Output of a DFT surrogate for real and hypothetical materials (not simulated directly):

ML-r²SCAN predicts that a neutral Os vacancy in Sc2OsRu in Fm-3m (Os-rich) has a formation energy of 0.76 eV.

ML-r²SCAN predicts that the (100) Ta₃NiN surface in Cmcm, orthorhombic has a work function of 4.00 eV.

an ML model of a dielectric-dependent hybrid+SOC predicts that the β-Al₁.₂₅In₀.₂₅Ga₀.₅O₃–β-Al₀.₂₅In₀.₅Ga₁.₂₅O₃ heterointerface, pseudomorphic on β-Al₀.₂₅In₀.₂₅Ga₁.₅O₃(001) (remark: this method failed a lab check) has a hole barrier from the first layer into the second of -0.36 eV.

ML-HSE06+SOC predicts that the In₀.₄₃₇₅Al₀.₁₈₇₅Ga₀.₃₇₅P–InₓAl₁₋ₓAs (x = 0.125) heterointerface, pseudomorphic on AlAs₀.₅₆₂₅Sb₀.₄₃₇₅(001) (remark: this method failed a lab check) has an electron barrier from the first layer into the second of 0.06 eV.

ML-r²SCAN gives an isolated Co solute atom in fcc gallium a heat of solution from its element of 0.17 eV.

ML-r2SCAN with HSE06 band edges gives CaGe on c-BN(001) (remark: this method failed a lab check) an electron barrier of 2.91 eV.

ML-r²SCAN predicts that BaPaNbO6 in P-31c has an electronic permittivity of 3.92.

ML-r²SCAN gives Sm₃SbS₃ in I4₁32, cubic a bulk modulus of 55 GPa.